Estimated by a model fitted to DFT

* NiSi (111) (MnP type)–Na (110) interface: ML-r2SCAN+rVV10 (remark: this method has passed no lab check, and failed one on pairs that react) ideal work of separation (W_sep) 1.5 J/m²
* Hf(0001) on MoC(10−10) (tungsten carbide structure): ML-r2SCAN+rVV10 (remark: this method has passed no lab check, and failed one on pairs that react) ideal work of separation (W_sep) 5.8 J/m²
* orthorhombic NbB (010)/cubic HfN (100): ML-r2SCAN+rVV10 separation work 5.5 J/m²
* bct In (101)/cubic RuSi (100): ML-r2SCAN+rVV10 (remark: this method failed a lab check: work of separation) separation work 2.2 J/m²
* hexagonal ZnO (0001)A/cubic CdF2 (111): ML-r2SCAN+rVV10 separation work 1.6 J/m²
* P6/mmm YCo5(0001) on Imm2 Cu2SnTe3(121): ML-r2SCAN+rVV10 separation work 2 J/m²
* MgWO4 (−111) (wolframite type)–Ba (110) interface: ML-r2SCAN+rVV10 (remark: this method failed a lab check: a work of adhesion's change between two substrates) ideal work of separation (W_sep) 1.3 J/m²
* hexagonal FeSn (20-21)/monoclinic Pt3Si (110): ML-r2SCAN+rVV10 separation work 2.8 J/m²